Compound & Method & Remark & Electron barrier height [eV] \\
\hline
P-3m1 Zr5Te6(10-11) on I-42d CaGeN2(001) & ML-r²SCAN+rVV10 with HSE06 band edges & this method failed a lab check & 1.99 \\
I4/mmm TiAl3(112) on C2/c ZrMo2O8(20-1) & ML-r²SCAN+rVV10 with HSE06 band edges & this method failed a lab check & 0.44 \\